A fitted model's guesses for materials that may not exist

## Nb₂W₃V₃ [#71]
ML-DFT-r2SCAN results
largest principal value of ωp: 6.59 eV

## Ag₉AlIn₂ [#123]
ML-DFT-r2SCAN results
largest principal value of ωp: 7.96 eV

## ZrCr₂Si₂ [#139]
ML-DFT-r2SCAN results
largest principal value of ωp: 3.63 eV

## Ag₇HgF₁₂ [#148]
ML-DFT-r2SCAN results
largest principal value of ωp: 0.93 eV

## Hf₂Nb₃PtW₂ [#123]
ML-DFT-r2SCAN results
largest principal value of ωp: 5.70 eV

## Sc₂TaPd₅B₂ [#127]
ML-DFT-r2SCAN results
largest principal value of ωp: 5.11 eV

## Ba₈Sc₂Mg [#12]
ML-DFT-r2SCAN results
largest principal value of ωp: 1.38 eV

## LaScNbSi₂ [#119]
ML-DFT-r2SCAN results
largest principal value of ωp: 2.64 eV